Compound & Space group & System & Functional & Antisite pair formation energy (nearby sites) [eV] \\
\hline
orthorhombic CdGaAlSiAs$_{4}$ & P222$_{1}$ & Ga/Cd site exchange, charge: 0 & ML-r²SCAN & 0.20 \\
tetragonal Ti$_{2}$Zn & I4/mmm & Zn/Ti site exchange, charge: 0 & ML-r²SCAN & 1.02 \\
monoclinic RhP$_{2}$ & P2$_{1}$/c & P/Rh site exchange, charge: 0 & ML-r²SCAN & 4.23 \\
Ba3FeAl3Sn2 & P-62m & Al and Sn on each other's sites, charge: 0 & ML-r²SCAN & 0.38 \\
tetragonal USb$_{2}$O$_{6}$ & P4$_{2}$/mnm & U/Sb site exchange, charge: 0 & ML-r2SCAN+U & 0.54 \\
Ta11TcGe24 & C222 & Ge and Ta on each other's sites, charge: 0 & ML-r²SCAN & 2.79 \\
monoclinic CsKMnAs$_{2}$O$_{6}$ & P2$_{1}$ & Cs/K site exchange, charge: 0 & ML-r2SCAN+U & 0.32 \\
Ba2ZrGeO6 & Fm-3m & Ge and Zr on each other's sites, charge: 0 & ML-r²SCAN & 1.82 \\
Lu2MoO6 & P2/c & Lu and O on each other's sites, charge: 0 & ML-r²SCAN & 8.46 \\
monoclinic Cu$_{3}$NiO(PO$_{4}$)$_{2}$ & P2$_{1}$/c & Cu/Ni site exchange, charge: 0 & ML-r2SCAN+U & 0.59 \\
cubic Ti$_{3}$Zn & Pm$\bar{3}$n & Zn/Ti site exchange, charge: 0 & ML-r²SCAN & 1.08 \\
La2ZrSe5 & Pnma & La and Zr on each other's sites, charge: 0 & ML-r²SCAN & 1.77 \\
hexagonal Cr$_{7}$InBi$_{3}$Te$_{7}$ & P$\bar{6}$m2 & Cr/Te site exchange, charge: 0 & ML-r²SCAN & 3.06 \\
Ca12ZnNi3O16 & P42/m & Ca and Zn on each other's sites, charge: 0 & ML-r²SCAN & -0.02 \\
tetragonal GdAg$_{2}$Ge$_{2}$ & I4/mmm & Ge/Ag site exchange, charge: 0 & ML-r²SCAN & 1.00 \\
monoclinic MgSn$_{2}$O$_{5}$ & C2/c & Mg/Sn site exchange, charge: 0 & ML-r²SCAN & 0.74 \\